Task: estimate the ML-r²SCAN+rVV10 result for triclinic Cs2KRbAl4Br16 [P-1, triclinic].
Answer: CBM effective mass 0.40 m_0

Q: What does ML-r²SCAN+rVV10 give for tetragonal C14H12N2O6Zn [P4/mmm, tetragonal]?
A: The CBM effective mass is 5.3 m_0.

Task: estimate the ML-DFT (r2SCAN) result for triclinic Gd8Lu7VO24 [P-1, triclinic].
Answer: CBM effective mass 25.0 m_0

Task: estimate the ML-r²SCAN+rVV10 result for monoclinic Al6B15H16C6N3O5 [C2/c, monoclinic].
Answer: CBM effective mass 2.49 m_0

Q: What does ML-r²SCAN+rVV10 give for monoclinic Tl5BrF4 [C2/m, monoclinic]?
A: The CBM effective mass is 0.43 m_0.

Q: What does ML-r²SCAN+rVV10 give for MgAl2Ag2SnSe7 [Pmn21]?
A: The CBM effective mass is 0.225 m_0.

Task: estimate the ML-DFT (r2SCAN) result for rhombohedral CdAl4Sb4S [R3m, rhombohedral].
Answer: CBM effective mass 0.190 m_0

Q: What does ML-r²SCAN+U give for monoclinic NiMn(VO4)2 [P21/m, monoclinic]?
A: The CBM effective mass is 5.1 m_0.

Q: What does ML-DFT (r2SCAN) give for orthorhombic BaBe2(BO3)2 [Fddd, orthorhombic]?
A: The CBM effective mass is 0.57 m_0.

Q: What does ML-r²SCAN+U+rVV10 give for monoclinic lithium iron(II) chloride (Li2FeCl4) [C2/c, monoclinic]?
A: The CBM effective mass is 21.1 m_0.

Q: What does ML-r²SCAN+rVV10 give for triclinic C18H26N2O10Sb2 [P-1, triclinic]?
A: The CBM effective mass is 6.2 m_0.

Q: What does ML-DFT (r2SCAN) give for Al4Zn5Ga6P10O35 [Pmn21]?
A: The CBM effective mass is 1.27 m_0.

Task: estimate the ML-DFT (r2SCAN) result for monoclinic K3Rb4Na2Pu4O16 [C2/c, monoclinic].
Answer: CBM effective mass 8.1 m_0

Task: estimate the ML-r²SCAN+rVV10 result for monoclinic Cs2TaNbS12 [Cc, monoclinic].
Answer: CBM effective mass 5.3 m_0

Q: What does ML-DFT (r2SCAN) give for monoclinic Rb3Tl6Sn7F23 [C2/m, monoclinic]?
A: The CBM effective mass is 0.97 m_0.

Q: What does ML-r²SCAN+rVV10 give for trigonal PdZrSe2 [P3m1, trigonal]?
A: The CBM effective mass is 1.04 m_0.

Q: What does ML-r²SCAN+rVV10 give for rhombohedral CrSnS3 [R-3, rhombohedral]?
A: The CBM effective mass is 1.01 m_0.

Task: estimate the ML-r²SCAN+U result for triclinic Tl2Zn2SbMoF12 [P1, triclinic].
Answer: CBM effective mass 1.07 m_0

Q: What does ML-r²SCAN+rVV10 give for orthorhombic BaY2PdSe4 [Cmcm, orthorhombic]?
A: The CBM effective mass is 0.71 m_0.

Task: estimate the ML-DFT (r2SCAN) result for monoclinic Se3I2Cl4O15 [C2/m, monoclinic].
Answer: CBM effective mass 1.59 m_0

Q: What does ML-DFT (r2SCAN) give for Sn2As2O7 [P-1]?
A: The CBM effective mass is 1.21 m_0.

Q: What does ML-r²SCAN+rVV10 give for monoclinic C8H12MnN2O8 [P21/c, monoclinic]?
A: The CBM effective mass is 7.4 m_0.

Task: estimate the ML-DFT (r2SCAN) result for LaZr2F11 [Ibam].
Answer: CBM effective mass 5.1 m_0

Q: What does ML-DFT (r2SCAN) give for orthorhombic La3Tl2OF9 [Amm2, orthorhombic]?
A: The CBM effective mass is 1.02 m_0.

Task: estimate the ML-DFT (r2SCAN) result for rhombohedral Cs3In3PtO8 [R-3m, rhombohedral].
Answer: CBM effective mass 0.63 m_0

Q: What does ML-r²SCAN+rVV10 give for monoclinic Ir5I6Cl4F5 [C2/m, monoclinic]?
A: The CBM effective mass is 1.92 m_0.

Task: estimate the ML-r²SCAN+rVV10 result for triclinic C10H10Cl6OZr [P-1, triclinic].
Answer: CBM effective mass 14.2 m_0

Q: What does ML-r²SCAN+rVV10 give for NaDyO2 [I41/amd]?
A: The CBM effective mass is 0.43 m_0.

Q: What does ML-r²SCAN+rVV10 give for cubic SrCaAuAs [F-43m, cubic]?
A: The CBM effective mass is 0.144 m_0.

Task: estimate the ML-HSE06 with spin-orbit coupling where it matters, over all directions result for monoclinic Mg6NbO8 [P2/c, monoclinic].
Answer: CBM effective mass 3.0 m_0

Q: What does ML-DFT (r2SCAN) give for PbP2O6 [F-43m]?
A: The CBM effective mass is 0.93 m_0.

Task: estimate the ML-DFT (r2SCAN) result for monoclinic Rb2Bi2P2O9 [Cm, monoclinic].
Answer: CBM effective mass 0.92 m_0